Surrogate-model predictions for possibly hypothetical materials (not calculations):

orthorhombic CO3Y in Cmcm
functional: ML-r²SCAN
average electron effective mass: 1.9 m_0

triclinic Al3B4GdHf4O20 in P1
functional: ML-r²SCAN
average electron effective mass: 34 m_0